TiPd3O6 (Cmmm, #65), 300 K by ML-r²SCAN+U -> phonon frequency at which cumulative κ_lat reaches 90% of the total 204 cm⁻¹